These calculated values have been blurred a little, so none is exact.

The hole barrier from the first layer into the second for a Zn0.25Mg0.75Se0.75Te0.25/CdS0.625Se0.3125Te0.0625 heterostructure on GaSb(001), according to approximate HSE06 + SOC, is 0.02 eV.
In the case of a substitutional Be impurity (Ge or Si site) at the Ge-on-Si(001) interface (1.69 × 10¹⁴ atoms per square centimeter), the segregation energy (from the interior of Ge) from approximate DFT-HSE06 is 0.3 eV.
For Sc incorporated on Al or Ga sites at the Al0.25Ga0.75As/GaAs(001) heterojunction interface (0.78 × 10¹⁴ atoms per square centimeter), the shift of the band offsets (Al0.25Ga0.75As less GaAs) expected from approximate DFT-r2SCAN is about 0.01 eV.
When the InAs(110)/cubic ZnS(110) interface is treated with approximate r2SCAN+rVV10 with HSE06 band edges, the conduction offset (film less substrate) is -1.66 eV.
The approximate r2SCAN+rVV10 with HSE06 band edges number for the conduction offset (film less substrate) of the AgGaSe2(110)/Li2CN2(100) interface is -2.74 eV.
Within the approximate DFT-HSE06 approximation, the migration barrier (in all three dimensions) for Pd hopping between interstitial positions in bixbyite scandia (Ia-3, doubly positive, unpaired electrons: 2) (remark: If the spin changes on the way, to 0 unpaired electrons, the barrier in r2SCAN could be as low as 1.37 eV; If the spin changes on the way, to 0 unpaired electrons, the barrier in HSE06 could be as low as 1.28 eV) takes the value about 2.3 eV.
